- Na₂MgF₆ in No. 38: ML-r2SCAN meta-GGA estimated energy gap 2.31 eV
- Ga₄As₃N in No. 215, arsenic–gallium anti-site defect pair, charge: 0: ML-r²SCAN+rVV10 ΔE for site exchange of a nearby atom pair 2.53 eV
- Pt₃CrTe₈ in No. 12, (510)-oriented surface: ML-r2SCAN meta-GGA γ_surf 0.38 J m⁻²
- Ba₀.₅Ca₀.₅Zr₀.₇₅Sn₀.₂₅O₃/SrSnO₃ heterostructure, (001) orientation, at the in-plane lattice constant of SrHf₀.₂₅Ti₀.₇₅O₃: an ML model of a dielectric-dependent hybrid with spin–orbit coupling (remark: this method failed a lab check) Ev(Ba₀.₅Ca₀.₅Zr₀.₇₅Sn₀.₂₅O₃) - Ev(SrSnO₃) 0.20 eV
- InₓGa₁₋ₓAs (x = 0.25)/ZnS₁₋ₓSeₓ (x = 0.375) heterostructure, (001) orientation, at the in-plane lattice constant of InP: ML-HSE06 with spin–orbit coupling (remark: this method failed a lab check) Ev(In₀.₂₅Ga₀.₇₅As) - Ev(ZnS₀.₆₂₅Se₀.₃₇₅) 0.93 eV
- Y₂Al₂Ni₃O₉ in No. 198: ML-r2SCAN meta-GGA compression modulus 170 GPa
- BaₓPb₁₋ₓHfO₃ (x = 0.5)/BiScO₃ heterostructure, (001) orientation, at the in-plane lattice constant of PrScO₃: an ML model of a dielectric-dependent hybrid with spin–orbit coupling (remark: this method failed a lab check) Ec(BiScO₃) - Ec(Ba₀.₅Pb₀.₅HfO₃) -0.35 eV
- ZrBeSi in No. 62: ML-r²SCAN, quasi-harmonic to first order mean linear thermal expansion coefficient at 300 K from r2SCAN 7.5 ppm/°C
- ErAl7O12 in R3, (10-14) surface: ML-r2SCAN meta-GGA γ_surf 1.75 J m⁻²
- TlNpS₃ in No. 62: ML-HSEsol estimated energy gap 0.81 eV
- Re₂OsSi₃ in No. 143, (10-10)-oriented surface: ML-r²SCAN+rVV10 γ_surf 2.65 J m⁻²
- KₓAg₁₋ₓSbO₃ (x = 0.5)/KTaO₃ heterostructure, (001) orientation, at the in-plane lattice constant of BiSc₀.₂₅In₀.₇₅O₃: an ML model of a dielectric-dependent hybrid with spin–orbit coupling (remark: this method failed a lab check) Ev(K₀.₅Ag₀.₅SbO₃) - Ev(KTaO₃) 0.43 eV
- NiFe₃O₆ in No. 4: ML-HSE06 hybrid DFT estimated energy gap 1.42 eV
- MgCd2Te3 in Cmc21, (310) surface, from the bulk band edges: ML-r²SCAN+rVV10 VBM depth below vacuum 5.78 eV
- Ag₂MgGeO₄ in No. 121: ML-r2SCAN meta-GGA εs 9.2
- film of TaO₂(100) (P4₂/mnm) on Ca₃SiO(110) (Pnma): ML-r²SCAN+rVV10 (remark: this method failed a lab check) work of separation W_sep 1.63 J m⁻²